# Surrogate-model predictions for known or invented materials (not first-principles results)

Crystal	Theory	Remark	Schottky barrier to the conduction band [eV]
Cmcm NiB(010) on P-31m K2ZrF6(20-21)	ML-r2SCAN+rVV10 with HSE06 band edges	this method failed a lab check	3.06
film of WC(10-10) on La2O2Se(0001)	ML-r2SCAN+rVV10 with HSE06 band edges	this method failed a lab check	1.81
P4/mmm MnPt(101) on I-42d AgInS2(101)	ML-r2SCAN+rVV10 with HSE06 band edges	this method failed a lab check	0.16
I4/mcm Ta2Si(101) on Pmc21 AlGaN2(010) [wurtzite (10-10)]	ML-r2SCAN+rVV10 with HSE06 band edges	this method failed a lab check	1.73
film of Dy(0001) on GaP(110)	ML-r2SCAN+rVV10 with HSE06 band edges	this method failed a lab check; 4f levels left out	1.16
I4/m Zr5Te4(100) on I41/amd GdVO4(100)	ML-r2SCAN+rVV10 with HSE06 band edges	this method failed a lab check; 4f levels left out	0.36
film of cubic TaN(100) on SrIn2P2(0001)	ML-r2SCAN+rVV10 with HSE06 band edges	this method failed a lab check	0.98
film of ScAl3(100) on RuGa2(001)	ML-r2SCAN+rVV10 with HSE06 band edges	this method failed a lab check	0.73
film of Nb2AlC(0001) on Rb2HgO2(001)	ML-r2SCAN+rVV10 with HSE06 band edges	this method failed a lab check	2.68
film of Ti3AlC2(0001) on La2Pd2O5(110)	ML-r2SCAN+rVV10 with HSE06 band edges	this method failed a lab check	0.93
film of PdGa(100) on monoclinic HfZrO4(001) [ferroelectric hafnia (100)]	ML-r2SCAN+rVV10 with HSE06 band edges	this method failed a lab check	1.44
Cmcm HfTe5(010) on R-3m NaHF2(01-12)	ML-r2SCAN+rVV10 with HSE06 band edges	this method failed a lab check	4.18
Pnma Ni2Si(100) on R-3m CuAlO2(01-12)	ML-r2SCAN+rVV10 with HSE06 band edges	this method failed a lab check	1.68
film of Y2C3(100) on InP(110), coincidence cell 4	ML-r2SCAN+rVV10 with HSE06 band edges	this method failed a lab check	0.32
film of NbPd3(001) on cubic C(100)	ML-r2SCAN+rVV10 with HSE06 band edges	this method failed a lab check	4.34
film of Au(110) on AgCd2GaS4(100)	ML-r2SCAN+rVV10 with HSE06 band edges	this method failed a lab check	0.86
film of Nb(110) on ZnAl2O4(100), coincidence cell 3	ML-r2SCAN+rVV10 with HSE06 band edges	this method failed a lab check	1.99
film of Lu(0001) on HfS2(0001)	ML-r2SCAN+rVV10 with HSE06 band edges	this method failed a lab check	0.23
film of CoPt(100) on rhombohedral CuAlO2(01-12)	ML-r2SCAN+rVV10 with HSE06 band edges	this method failed a lab check	1.60
Fm-3m Pd(111) on Fm-3m K2O(111)	ML-r2SCAN+rVV10 with HSE06 band edges	this method failed a lab check	2.55
film of CrB4(001) on Na2Se(111)	ML-r2SCAN+rVV10 with HSE06 band edges	this method failed a lab check	1.05
film of MoN(10-10) on GeS(100)	ML-r2SCAN+rVV10 with HSE06 band edges	this method failed a lab check	0.59
film of V3S(110) on hexagonal CdS(11-20)	ML-r2SCAN+rVV10 with HSE06 band edges	this method failed a lab check	0.03
film of SrSn(111) on cubic CdS(110)	ML-r2SCAN+rVV10 with HSE06 band edges	this method failed a lab check	0.09